According to ML-r²SCAN+rVV10, Fr2Ge2SbAs (P3m1) has an electron band mass of 0.26 m₀. At the ML-r²SCAN+rVV10 level, Pb8H12Cl2N2O2 (P-1) shows an electron band mass of 0.5 m₀. At the ML-r²SCAN+U level, titanium niobium oxide (TiNb5O9) (P-3) shows an electron band mass of 4 m₀. At the ML-r²SCAN+U level, nickel platinum oxide (Ni3PtO8) (P4332) shows an electron band mass of 1.8 m₀. According to ML-r²SCAN+U, CuSi2O6 (I-42m) has an electron band mass of 7 m₀. According to ML-r²SCAN+rVV10, NaAgTeSe3 (P21/m) has an electron band mass of 0.3 m₀. According to ML-r²SCAN+rVV10, PaIBr6 (C2/m) has an electron band mass of 5 m₀. According to ML-r²SCAN+rVV10, calcium beryllium phosphide (Ca2BeP2) (Cmc21) has an electron band mass of 0.4 m₀.